Machine-learning estimates for real and hypothetical materials (not calculations):

Compound; Theory; Remark; Formation energy [eV/atom]
Al2O3–TiO2–ZrO2 glass (25 mol% Al2O3, 45 mol% TiO2, 30 mol% ZrO2); ML-r2SCAN+rVV10; a learned potential made the glass; -3.36
ZnO-SnO2 glass (29 mol% SnO2, balance ZnO); ML-r2SCAN+rVV10; a learned potential made the glass; -1.63
amorphous Ge21Se32S47; ML-r2SCAN+rVV10; a learned potential made the glass; -0.13
amorphous Ba63H37 at 1.643 g/cm³; ML-r2SCAN+rVV10; a learned potential made the glass; -0.48